Machine-learning estimates, not calculations

Crystal, Theory, Remark, W_sep [J/m2]
Fm-3m Cu(110) on top of I4_1/a SrWO4(112), ML-r2SCAN+rVV10, this method failed a lab check: work of separation, 0.83